Output of a DFT surrogate:

At the ML-r²SCAN+D3 level, non-crystalline S0.53Te0.3Ga0.09Ge0.08 (remark: a learned potential made the glass) shows an energy of formation of -0.16 eV per atom.
At the ML-r²SCAN level, amorphous Si72Sc24Ti4 oxynitride with 37% N (remark: a learned potential made the glass) shows an energy of formation of -2.34 eV per atom.
At the ML-r²SCAN level, non-crystalline silicon yttrium oxynitride (Si0.89Y0.11O1.32N0.417) (remark: a learned potential made the glass) shows an energy of formation of -2.47 eV per atom.
At the ML-r²SCAN level, non-crystalline Si0.83Al0.13Mg0.04O1.9 (remark: a learned potential made the glass) shows an energy of formation of -2.93 eV per atom.